Calculated results with some random noise added

{"compound": "polar orthorhombic HfO2", "system": "interstitial Fe diffusion, q=+3, unpaired electrons: 1", "method": "approximate r2SCAN meta-GGA", "remark": "If the spin changes on the way, to 5 unpaired electrons, the barrier in r2SCAN could be as low as 2.20 eV; If the spin changes on the way, to 5 unpaired electrons, the barrier in HSE06 could be as low as 2.04 eV; If the spin changes on the way, to 3 unpaired electrons, the barrier in r2SCAN in the smaller cell could be as low as 2.30 eV", "migration barrier (along [0 0 1]) [eV]": 3.12}
{"compound": "beta-Ga2O3", "space_group": "C2/m", "system": "S atom occupying an O lattice site adjacent to a N atom occupying an O lattice site", "method": "approximate HSE06 hybrid DFT", "transition level above valence band (+3/+1) [eV]": 1.44}